Estimated by a model fitted to DFT

{"compound": "monoclinic HfO₂", "system": "iron-sulfur pair (Feᵢ–S_{O})", "method": "surrogate HSE06", "binding energy (positive if they attract) (S_O(0) + Fe_i(0) → S_O–Fe_i(0)) [eV]": 0.46}
{"compound": "garnet Y₃Al₅O₁₂", "system": "Feᵢ migration, neutral charge state", "method": "ML-r²SCAN", "migration barrier [eV]": 0.48}
{"compound": "zircon-type ZrSiO₄", "system": "Asᵢ migration, 1- charge state", "method": "surrogate r²SCAN", "migration barrier [eV]": 0.64}
{"compound": "zinc blende AlAs", "space_group": "F4̄3m, No. 216", "system": "manganese-beryllium pair (Mn_{Al}–Be_{Al})", "method": "ML-HSE06", "remark": "shallow levels aren't counted", "transition level below conduction band (0/-1) [eV]": 1.5}
{"compound": "hexagonal La₂O₃", "system": "strontium-lithium pair (Sr_{La}–Li_{La})", "method": "ML-estimated HSE06", "binding energy (positive if they attract) (between neutral defects) [eV]": 0.8}
{"compound": "anatase O2Ti", "space_group": "No. 141", "system": "substitutional potassium impurity at the titanium site neighboring a substitutional sulfur impurity at the oxygen site", "method": "estimated HSE06", "remark": "shallow levels aren't counted", "transition level below conduction band (+1/-1) [eV]": 1.25}
{"compound": "Al2O3", "space_group": "C2/m", "system": "Ta migration by the vacancy mechanism, θ-phase, on Al's site, paired with a vacancy of Al, charge -1", "method": "ML-r²SCAN", "migration barrier [eV]": 2.79}
{"compound": "ordered Hf₀.₅Zr₀.₅O₂", "space_group": "Pc, No. 7", "system": "yttrium-rhenium pair (Y_{Zr}–Re_{Hf}), alloy in an ordered configuration", "method": "estimated HSE06", "remark": "shallow levels aren't counted", "transition level below conduction band (+2/+1) [eV]": 3.11}
{"compound": "4H-SiC", "space_group": "P6₃mc, No. 186", "system": "carbon-gallium pair (Cᵢ–Ga_{C})", "method": "ML-HSE06", "binding energy (positive if they attract) (Ga_C(-1) + C_i(+1) → Ga_C–C_i(0)) [eV]": 1.5}
{"compound": "α-quartz SiO₂", "system": "lithium-carbon pair (Liᵢ–C_{Si})", "method": "ML-predicted HSE06", "remark": "shallow levels aren't counted", "transition level above valence band (-1/-2) [eV]": 7.55}
{"compound": "fluorite CaF₂", "system": "hydrogen-tungsten pair (Hᵢ–W_{Ca})", "method": "ML-estimated HSE06", "remark": "shallow levels aren't counted", "transition level above valence band (0/-1) [eV]": 7.52}
{"compound": "diamond-cubic Ge", "system": "copper-arsenic pair (Cuᵢ–As_{Ge})", "method": "surrogate HSE06", "remark": "shallow levels aren't counted", "transition level above valence band (+2/0) [eV]": 0.55}